Sr3Pt2Mo4 in C2/m; ML-DFT (r2SCAN); estimated band gap 0.00 eV